# Predictions of a model fitted to DFT for known or invented materials (not simulated directly)

We ran ML-r²SCAN+U+rVV10 on Ni₂Mn₄O₉ (space group P312) and found that its modulus of rigidity (G) is 89 GPa. When glassy Se₆₄Ga₂₆Ag₁₀ is calculated with ML-r²SCAN+rVV10 (remark: a learned potential made the glass), the Young's modulus (Y) is 30 GPa. We ran ML-r2SCAN on a Zn₃MoO₆(012̄) slab (space group P1̄) and found that its E_surf is 0.6 J m-2. When Pbca ZnSb(100) on Fd-3m Ge(111) is calculated with ML-r²SCAN+rVV10 with HSE06 band edges, the valence band offset E_v(ZnSb) − E_v(Ge) is -0.2 eV. When a CaNbO₄(110) slab (space group P1̄) is calculated with an ML model of the study of adsorption in HSE06 (starting from r²SCAN's structures), the HSE06 adsorption energy of OH is 1.7 eV. When a pair of Mg_Zr and Zr_Mg antisite defects in MgZrO₃ (space group Pm3̄m) (charge: 0) is calculated with ML-r2SCAN, the site-exchange energy for two neighboring atoms is 0.7 eV. When Na₁₀TeH₁₄S₇O₃₆ (space group P1̄) is calculated with ML-r2SCAN, the estimated band gap is 4.8 eV. When Zn on Li's site in ZnLi2Cl4 (space group Fd-3m) is calculated with ML-r²SCAN with HSE06 band edges (remark: further charges may be stable), the E(0/-) - E_VBM is 4.9 eV. When Ta₂Tl₂SeO₇ (space group Cm) is calculated with ML-r2SCAN, the estimated band gap is 2.2 eV. We ran ML-r2SCAN on Sr₂YPaO₆ (space group P2₁/c) and found that its B_0 is 129 GPa. When P6/mmm HfB2(0001) on R-3m Sb2Te3(0001) is calculated with ML-r²SCAN+rVV10 (remark: this method failed a lab check), the interface separation energy is 2.3 J m-2. When N on Se's site in BaAgCrSe3 (space group P21/m) is calculated with ML-HSE06 (remark: further charges may be stable), the E(0/-) - E_VBM is 0.1 eV.